Estimated by a model fitted to DFT

| crystal | theory | interfacial work of separation [J/m2] |
|---|---|---|
| KrF2(112) deposited on LaSeF(10-12) | ML-predicted r2SCAN+rVV10 | 1.9 |